Ca2GaN4Sb (Pmn2_1), Mg incorporated on the Ga sublattice by ML-HSE06 hybrid DFT (remark: further charges may be stable) → transition level above valence band (0/-1) 0.55 eV
AsGaS3 (Pnma), antisite S on the As sublattice by ML-r²SCAN+rVV10 with HSE06 band edges (remark: further charges may be stable) → transition level above valence band (0/-1) 0.90 eV